1. monoclinic Li4Nd3Pu2Mo5O27 in P2_1/c: ML-r2SCAN+U K_0 59 GPa
2. Ga17Ge8Se39S36 glass: ML-r2SCAN+rVV10 (remark: a learned potential made the glass) Young's modulus E 20 GPa